Output of a DFT surrogate for materials that may not exist (not first-principles results):

- (100)-oriented CsI4Na2OY surface in No. 12: ML-DFT (r2SCAN) surface energy γ 0.09 J/m²
- magnesium monosulfide (MgS) in No. 225, S vacancy: ML-hybrid DFT (HSE06) (remark: further charges may be stable) (+1/0) CTL above the VBM 2.59 eV
- (111)-oriented O8Th3Zr surface in No. 221, from the bulk band edges: ML-hybrid DFT (HSE06) VBM depth below vacuum 6.97 eV
- ZnS (110) [F-43m] deposited on AuZn (100) [Pm-3m]: ML-r2SCAN+rVV10 (remark: this method failed a lab check) W_sep 1.00 J/m²